BeLa4Ti4O15 [P3c1], (10-10) surface
functional: ML-r2SCAN
surface energy: 1.2 J/m2

orthorhombic Ta₂SiSn₄Sb₂Se₁₆ [Pca2₁]
functional: ML-HSE06
predicted band gap: 1.0 eV

orthorhombic TiPd₃O₆ [Cmmm], neutral vacancy on the O sublattice, O-rich
functional: ML-r2SCAN
defect formation energy: 2.3 eV

amorphous S₀.₃₈Ge₀.₃₅Te₀.₁₅Al₀.₁₂
functional: ML-r2SCAN
remark: a learned potential made the glass
static dielectric constant: 17

rhombohedral KGdS₂ [R-3m], (10-14) surface plane, from the bulk band edges
functional: ML-HSE06
ionization energy: 5.4 eV

Al2GaCu3Hg3Te9 [Cm]
functional: ML-r²SCAN+rVV10
predicted band gap: 0.3 eV

monoclinic Ca₂TiNbN₄ [P2/m]
functional: ML-r2SCAN
plasma frequency: 4.2 eV

cubic RuSeS [P2₁3], neutral vacancy on the Se sublattice, Se-rich
functional: ML-r2SCAN
defect formation energy: 3.9 eV

crystalline Ta3ZrN4 on amorphous Al2O3 with 4.5 O/nm² between them
functional: ML-r2SCAN
remark: a learned potential made the glass
unrelaxed work of separation: 4.2 J/m²

amorphous La47Sb39Ta14 oxynitride with 39% N
functional: ML-r2SCAN
remark: a learned potential made the glass
formation energy: -2.1 eV/atom

AlAs0.75Sb0.25/CdS0.5625Se0.4375 on InP(001)
functional: ML-HSE06+SOC
remark: this method failed a lab check
electron barrier from the first layer into the second: -0.9 eV

amorphous Fe₀.₈P₀.₁₄Nb₀.₀₆
functional: ML-r2SCAN
remark: a learned potential made the glass
density: 7.4 g/cm³